Properties predicted by machine learning for possibly hypothetical materials (not calculations):

YTiPdRu [Cm] was studied in ML-r²SCAN, where its reflectance at the dip equals 49.1 %.
Within ML-r²SCAN, Pr₂MnAgC [P4/mmm] is found to have a reflectance at the dip of 42.3 %.
Ba4La4Sc3AgSn4 [Cm] was studied in ML-r²SCAN, where its reflectance at the dip equals 43.2 %.
B₄Ca₃Rh₂ [C2/m] was studied in ML-r²SCAN, where its reflectance at the dip equals 36.2 %.
Ba₂Ag₆AlSi [Immm] was studied in ML-r²SCAN, where its reflectance at the dip equals 46.4 %.
Within ML-r²SCAN, ZnCo₅S₈ [F-43m] is found to have a reflectance at the dip of 35.4 %.
Ba2Fe [P4/mmm] was studied in ML-r²SCAN, where its reflectance at the dip equals 42.5 %.
Within ML-r²SCAN, MgYPd₂Pt₂Al₂ [P-4m2] is found to have a reflectance at the dip of 35.3 %.